ML estimates for real and hypothetical materials:

At the ML-r2SCAN level, V_Pd (q = 0) in Cu2Ni3PdPt2 (space group P-31m) (in the palladium-rich limit) shows a formation energy of 1.4 eV.
At the ML-r2SCAN level, Ag3BiS6Y2(24-1) surface (space group C2/m) (from the bulk band edges) shows an ionization energy of 5.1 eV.
According to ML-r²SCAN+rVV10, amorphous Sc0.51Sr0.3Zr0.19O1.445 (remark: a learned potential made the glass) has a Young's modulus of 100 GPa.
At the ML-r2SCAN level, Ac3InSe6 (space group C2/m) (300 K) shows an isotopically pure lattice thermal conductivity of 1.0 W/(m K).
According to ML-r²SCAN+rVV10, a film of Pt(110) (Fm-3m) on LaMg3(111) (Fm-3m), fit 3 (remark: this method failed a lab check) has a work of separation of 4.9 J/m².
According to ML-r2SCAN, Y3Mg2ScNi15Pd2 (space group Immm) has a bulk modulus of 145 GPa.
At the ML-HSE06 level, Ac on Cl's site in AcOCl (space group P4/nmm) (remark: further charges may be stable) shows a transition level above valence band (+1/0) of 4.3 eV.
According to ML-r²SCAN+rVV10 with HSE06 band edges, Al_Mg in GeMgTe2 (space group R-3m) (remark: further charges may be stable) has a transition level above valence band (+1/0) of 0.6 eV.